# Predictions of a model fitted to DFT for real and hypothetical materials (not simulated directly)

compound; method; remark; Vt shift [V]
stack with a mixed oxide of sodium (75%) and aluminum (25%) between amorphous SiO₂ and amorphous HfO₂; ML-r2SCAN; "a learned potential made the glass; this method failed a lab check; the HfO2 is largely crystalline"; -1.21
stack with a mixed oxide of tin (75%) and gallium (25%) between amorphous SiO₂ and amorphous HfO₂; ML-r2SCAN; "a learned potential made the glass; this method failed a lab check; the HfO2 is largely crystalline"; 0.02
stack with a mixed oxide of vanadium (75%) and gallium (25%) between amorphous SiO₂ and amorphous HfO₂; ML-r2SCAN; "a learned potential made the glass; this method failed a lab check; the HfO2 is largely crystalline"; -0.11
stack with a mixed oxide of lithium (50%) and tellurium (50%) between amorphous SiO₂ and amorphous HfO₂; ML-r2SCAN; "a learned potential made the glass; this method failed a lab check; the HfO2 is largely crystalline"; -0.94
stack with a mixed oxide of barium (75%) and polonium (25%) between amorphous SiO₂ and amorphous HfO₂; ML-r2SCAN; "a learned potential made the glass; this method failed a lab check; the HfO2 is largely crystalline"; -1.34
stack with a mixed oxide of terbium (75%) and indium (25%) between amorphous SiO₂ and amorphous HfO₂; ML-r2SCAN; "a learned potential made the glass; this method failed a lab check; the HfO2 is largely crystalline"; -0.34
amorphous SiO2/HfO2 with an oxide layer of 75% Be and 25% Sm; ML-r2SCAN; "a learned potential made the glass; this method failed a lab check; the HfO2 is largely crystalline"; -0.11
stack with a mixed oxide of magnesium (50%) and titanium (50%) between amorphous SiO₂ and amorphous HfO₂; ML-r2SCAN; "a learned potential made the glass; this method failed a lab check; the HfO2 is largely crystalline"; -0.18
stack with a mixed oxide of thallium (50%) and gallium (50%) between amorphous SiO₂ and amorphous HfO₂; ML-r2SCAN; "a learned potential made the glass; this method failed a lab check; the HfO2 is largely crystalline"; -0.76
a-SiO₂/a-HfO₂ interface with YbO_x interlayer; ML-r2SCAN; "a learned potential made the glass; this method failed a lab check; the HfO2 is largely crystalline"; -0.25
stack with a mixed oxide of promethium (75%) and rubidium (25%) between amorphous SiO₂ and amorphous HfO₂; ML-r2SCAN; "a learned potential made the glass; this method failed a lab check; the HfO2 is largely crystalline"; -0.93
stack with a mixed oxide of carbon (75%) and protactinium (25%) between amorphous SiO₂ and amorphous HfO₂; ML-r2SCAN; "a learned potential made the glass; this method failed a lab check; the HfO2 is largely crystalline"; -0.52
stack with a mixed oxide of thallium (75%) and germanium (25%) between amorphous SiO₂ and amorphous HfO₂; ML-r2SCAN; "a learned potential made the glass; this method failed a lab check; the HfO2 is largely crystalline"; -1.06
stack with a mixed oxide of cerium (50%) and thorium (50%) between amorphous SiO₂ and amorphous HfO₂; ML-r2SCAN; "a learned potential made the glass; this method failed a lab check; the HfO2 is largely crystalline"; -0.46
amorphous SiO2/HfO2 with an oxide layer of 50% Nb and 50% Ho; ML-r2SCAN; "a learned potential made the glass; this method failed a lab check; the HfO2 is largely crystalline"; -0.14
stack with a mixed oxide of magnesium (75%) and gadolinium (25%) between amorphous SiO₂ and amorphous HfO₂; ML-r2SCAN; "a learned potential made the glass; this method failed a lab check; the HfO2 is largely crystalline"; -0.38
stack with a mixed oxide of scandium (50%) and magnesium (50%) between amorphous SiO₂ and amorphous HfO₂; ML-r2SCAN; "a learned potential made the glass; this method failed a lab check; the HfO2 is largely crystalline"; -0.26
stack with a mixed oxide of indium (75%) and polonium (25%) between amorphous SiO₂ and amorphous HfO₂; ML-r2SCAN; "a learned potential made the glass; this method failed a lab check; the HfO2 is largely crystalline"; -0.44
stack with a mixed oxide of bismuth (75%) and lanthanum (25%) between amorphous SiO₂ and amorphous HfO₂; ML-r2SCAN; "a learned potential made the glass; this method failed a lab check; the HfO2 is largely crystalline"; -0.71
amorphous SiO₂/HfO₂ with a mixed-oxide dipole layer (50% Al, 50% Tl, 10.9×10¹⁴ cations/cm²); ML-r2SCAN; "a learned potential made the glass; this method failed a lab check; the HfO2 is largely crystalline"; -0.73
stack with a mixed oxide of bismuth (75%) and aluminum (25%) between amorphous SiO₂ and amorphous HfO₂; ML-r2SCAN; "a learned potential made the glass; this method failed a lab check; the HfO2 is largely crystalline"; -0.58
amorphous SiO2/HfO2 with an oxide layer of 50% B and 50% Be; ML-r2SCAN; "a learned potential made the glass; this method failed a lab check; the HfO2 is largely crystalline"; 0.00
amorphous SiO2/HfO2 with an oxide layer of 75% Y and 25% Tl; ML-r2SCAN; "a learned potential made the glass; this method failed a lab check; the HfO2 is largely crystalline"; -0.62
amorphous SiO2/HfO2 with an oxide layer of 50% Ac and 50% Sc; ML-r2SCAN; "a learned potential made the glass; this method failed a lab check; the HfO2 is largely crystalline"; -0.41
stack with a mixed oxide of europium (50%) and titanium (50%) between amorphous SiO₂ and amorphous HfO₂; ML-r2SCAN; "a learned potential made the glass; this method failed a lab check; the HfO2 is largely crystalline"; -0.22
stack with a mixed oxide of actinium (75%) and calcium (25%) between amorphous SiO₂ and amorphous HfO₂; ML-r2SCAN; "a learned potential made the glass; this method failed a lab check; the HfO2 is largely crystalline"; -0.69
amorphous SiO2/HfO2 with an oxide layer of 75% Sn and 25% Gd; ML-r2SCAN; "a learned potential made the glass; this method failed a lab check; the HfO2 is largely crystalline"; -0.12
stack with a mixed oxide of actinium (50%) and zirconium (50%) between amorphous SiO₂ and amorphous HfO₂; ML-r2SCAN; "a learned potential made the glass; this method failed a lab check; the HfO2 is largely crystalline"; -0.41
stack with a mixed oxide of aluminum (50%) and vanadium (50%) between amorphous SiO₂ and amorphous HfO₂; ML-r2SCAN; "a learned potential made the glass; this method failed a lab check; the HfO2 is largely crystalline"; 0.03
stack with a mixed oxide of radium (50%) and zirconium (50%) between amorphous SiO₂ and amorphous HfO₂; ML-r2SCAN; "a learned potential made the glass; this method failed a lab check; the HfO2 is largely crystalline"; -0.74
stack with a mixed oxide of cerium (75%) and technetium (25%) between amorphous SiO₂ and amorphous HfO₂; ML-r2SCAN; "a learned potential made the glass; this method failed a lab check; the HfO2 is largely crystalline"; -0.45
amorphous SiO2/HfO2 with an oxide layer of 50% Mg and 50% Zr, at 3.6×10¹⁴ cations/cm²; ML-r2SCAN; "a learned potential made the glass; this method failed a lab check; the HfO2 is largely crystalline"; -0.19